# A fitted model's guesses for materials that may not exist (not calculations)

P_Al in AlSi2P (I-42d, tetragonal) was studied in ML-r²SCAN with HSE06 band edges (remark: further charges may be stable), where its charge-state transition level (+/0) referenced to the VBM equals 1.1 eV.

A Cs-on-Ta antisite in tetragonal As2CsTa (No. 122) was studied in ML-DFT-HSE06 (remark: further charges may be stable), where its charge-state transition level (+/0) referenced to the VBM equals 0.3 eV.

Sb_Ge in Hg2GeO4 (Fddd, orthorhombic) was studied in ML-DD-RSH-CAM (remark: further charges may be stable), where its charge-state transition level (+/0) referenced to the VBM equals 3.3 eV.

La_Ba in Ba2HgS3 (Fdd2, orthorhombic) was studied in ML-r²SCAN with HSE06 band edges (remark: further charges may be stable), where its charge-state transition level (+/0) referenced to the VBM equals 2.3 eV.

Va_O in Sr5ZrPb3O12 (C222_1, orthorhombic) was studied in ML-DD-RSH-CAM (remark: further charges may be stable), where its charge-state transition level (+/0) referenced to the VBM equals 1.4 eV.

Within ML-DFT-HSE06, Pt_Y in SrY2PtO5 (P4/mbm, tetragonal) (remark: further charges may be stable) is found to have a charge-state transition level (+/0) referenced to the VBM of 0.8 eV.

As_Se in ordered AgInSe1.5S0.5 (C2, monoclinic) was studied in ML-DFT-HSE06 (remark: further charges may be stable), where its charge-state transition level (+/0) referenced to the VBM equals 0.0 eV.

Mg_B in zincblende boron nitride was studied in ML-PBE0 (remark: further charges may be stable), where its charge-state transition level (+/0) referenced to the VBM equals 0.2 eV.

Within ML-r²SCAN with HSE06 band edges, Cr on Li's site in Li4MoO5 (P-1) (remark: further charges may be stable) is found to have a charge-state transition level (+/0) referenced to the VBM of 3.7 eV.

N_O in CsSm(CO3)2 (C2/c, monoclinic) was studied in ML-DFT-HSE06 (remark: further charges may be stable; 4f levels left out), where its charge-state transition level (+/0) referenced to the VBM equals 0.5 eV.

Within ML-DD-RSH-CAM, Pd_Cd in cadmium pyrovanadate (Cd2V2O7) (P2_1/c, monoclinic) (remark: further charges may be stable) is found to have a charge-state transition level (+/0) referenced to the VBM of 2.7 eV.

Within ML-r²SCAN with HSE06 band edges, Te on O's site in Sm2Ti2O5Te2 (I4/mmm) (remark: further charges may be stable; 4f levels left out) is found to have a charge-state transition level (+/0) referenced to the VBM of 0.1 eV.

Within ML-DFT-HSE06, Si_As in arsenic pentoxide (As2O5) (Pnma, orthorhombic) (remark: further charges may be stable) is found to have a charge-state transition level (+/0) referenced to the VBM of 0.2 eV.

Within ML-r²SCAN+rVV10 with HSE06 band edges, In_Ba in BaAgInSe3 (P2_1/m, monoclinic) (remark: further charges may be stable) is found to have a charge-state transition level (+/0) referenced to the VBM of 0.6 eV.

Within ML-DFT-HSE06, P on Ga's site in Zn9InGa3P10 (Fddd) (remark: further charges may be stable) is found to have a charge-state transition level (+/0) referenced to the VBM of 0.8 eV.

Within ML-r²SCAN with HSE06 band edges, Ge_i in rubidium hexafluorogermanate (Rb2GeF6) (Fm-3m, cubic) (remark: further charges may be stable) is found to have a charge-state transition level (+/0) referenced to the VBM of 5.3 eV.

Within ML-r²SCAN+rVV10 with HSE06 band edges, interstitial Ba in CaBa2Se3 (P42/nmc) (remark: further charges may be stable) is found to have a charge-state transition level (+/0) referenced to the VBM of 2.7 eV.

Within ML-r²SCAN with HSE06 band edges, interstitial H in Sr2In2O5 (C2/m) (remark: further charges may be stable) is found to have a charge-state transition level (+/0) referenced to the VBM of 3.0 eV.

Within ML-DFT-HSE06, Au_i in BiAuO3 (Pnma, orthorhombic) (remark: further charges may be stable) is found to have a charge-state transition level (+/0) referenced to the VBM of 1.6 eV.

Within ML-r²SCAN+rVV10 with HSE06 band edges, Zr_La in LaY3S6 (R-3, rhombohedral) (remark: further charges may be stable) is found to have a charge-state transition level (+/0) referenced to the VBM of 2.6 eV.

Within ML-DFT-HSE06, P vacancy in ZnSiAsP (Pmn21) (remark: further charges may be stable) is found to have a charge-state transition level (+/0) referenced to the VBM of 0.6 eV.

Va_P in CsKNaBP2 (P4/nmm, tetragonal) was studied in ML-DFT-HSE06 (remark: further charges may be stable), where its charge-state transition level (+/0) referenced to the VBM equals 1.9 eV.

O_Bi in BaMg5Bi4 (P-3m1, trigonal) was studied in ML-r²SCAN+rVV10 with HSE06 band edges (remark: further charges may be stable), where its charge-state transition level (+/0) referenced to the VBM equals 0.5 eV.

Within ML-DFT-HSE06, H_i in PtN2Te2 (C2/m, monoclinic) (remark: further charges may be stable) is found to have a charge-state transition level (+/0) referenced to the VBM of 0.8 eV.

Within ML-DFT-HSE06, Ag_As in TlAgZn2As2Se6 (I222, orthorhombic) (remark: further charges may be stable) is found to have a charge-state transition level (+/0) referenced to the VBM of 0.2 eV.

Within ML-DD-RSH-CAM, Ag_i in ordered Sr0.5Ca0.5AgSb (P6_3/mmc, hexagonal) (remark: further charges may be stable) is found to have a charge-state transition level (+/0) referenced to the VBM of 0.3 eV.

Within ML-DFT-HSE06, K on Ba's site in Ba3SbN (P63/mmc) (remark: further charges may be stable) is found to have a charge-state transition level (+/0) referenced to the VBM of 0.0 eV.

Within ML-r²SCAN with HSE06 band edges, Sb_Sn in BaGaSnH (P3m1, trigonal) (remark: further charges may be stable) is found to have a charge-state transition level (+/0) referenced to the VBM of 0.8 eV.

Se on As's site in ScAsS3 (Pnma) was studied in ML-DD-RSH-CAM (remark: further charges may be stable), where its charge-state transition level (+/0) referenced to the VBM equals 0.7 eV.

As_Se in TeSe (P1, triclinic) was studied in ML-DFT-HSE06 (remark: further charges may be stable), where its charge-state transition level (+/0) referenced to the VBM equals 0.2 eV.

Hf_O in C12H10Er2O16 (P-1, triclinic) was studied in ML-r²SCAN+rVV10 with HSE06 band edges (remark: further charges may be stable; 4f levels left out), where its charge-state transition level (+/0) referenced to the VBM equals 3.2 eV.